ML estimates for known or invented materials (not calculations)

Compound & Space group & Functional & Result \\
\hline
Ti$_{2}$MnAsPt$_{2}$Ca$_{2}$ & P-4m2, No. 115 & ML-r²SCAN & plasma frequency ω$_{p}$ 2.4 eV \\
Ti3RhC & Imma & ML-r²SCAN & plasma frequency ω$_{p}$ 2.9 eV \\
V$_{4}$WB$_{2}$P$_{2}$ & Cmce, No. 64 & ML-r²SCAN & plasma frequency ω$_{p}$ 3.0 eV \\
La4IrTh & P21/m & ML-r²SCAN & plasma frequency ω$_{p}$ 2.4 eV \\
Ga$_{6}$B$_{2}$Ir$_{9}$S & Pmm2, No. 25 & ML-r²SCAN & plasma frequency ω$_{p}$ 3.8 eV \\
Au$_{4}$In$_{3}$Si & Pmm2, No. 25 & ML-r²SCAN & plasma frequency ω$_{p}$ 6.3 eV \\
Ag2ZnAl & P3121 & ML-r²SCAN & plasma frequency ω$_{p}$ 5.9 eV \\
Pt$_{5}$AuSi & P4/mmm, No. 123 & ML-r²SCAN & plasma frequency ω$_{p}$ 6.1 eV \\
HfTaNb & I4mm, No. 107 & ML-r²SCAN & plasma frequency ω$_{p}$ 5.8 eV \\
NdCu4Al8 & I4/mmm & ML-r²SCAN & plasma frequency ω$_{p}$ 4.4 eV \\
Sc$_{2}$HfPd$_{3}$ & Cmmm, No. 65 & ML-r²SCAN & plasma frequency ω$_{p}$ 5.5 eV \\
NdAuPb & P6$_{3}$/mmc, No. 194 & ML-r²SCAN & plasma frequency ω$_{p}$ 2.7 eV \\
LaNiCo$_{11}$ & Imm2, No. 44 & ML-r²SCAN & plasma frequency ω$_{p}$ 3.5 eV \\
Li$_{3}$MnN$_{2}$ & Cmcm, No. 63 & ML-r²SCAN & plasma frequency ω$_{p}$ 1.8 eV \\
CaAl$_{12}$Fe$_{7}$CuNi$_{4}$ & P4/mmm, No. 123 & ML-r²SCAN & plasma frequency ω$_{p}$ 2.9 eV \\
CaZrRh & C2/m, No. 12 & ML-r²SCAN & plasma frequency ω$_{p}$ 2.9 eV \\
AgAuSe & P21/m & ML-r²SCAN & plasma frequency ω$_{p}$ 1.1 eV \\
Dy$_{4}$NbPtSe$_{2}$ & P2/m, No. 10 & ML-r2SCAN+rVV10 & plasma frequency ω$_{p}$ 2.8 eV \\
Sc$_{6}$Cu$_{6}$SnRu$_{9}$ & P3, No. 143 & ML-r2SCAN, from the Fermi surface & mean plasma energy ħω_p 2.5 eV \\
AgIn$_{6}$Ga$_{2}$ & C2/m, No. 12 & ML-r²SCAN & plasma frequency ω$_{p}$ 6.9 eV \\
Sr$_{3}$AgAl$_{4}$ & P-3m1, No. 164 & ML-r2SCAN, from the Fermi surface & mean plasma energy ħω_p 3.0 eV \\
Ni$_{2}$CaAs & Cmcm, No. 63 & ML-r²SCAN & plasma frequency ω$_{p}$ 3.8 eV \\
Sr2IrC & I-42d & ML-r²SCAN & plasma frequency ω$_{p}$ 3.7 eV \\
TaNbAlAgAu2 & P-62m & ML-r²SCAN & plasma frequency ω$_{p}$ 2.9 eV \\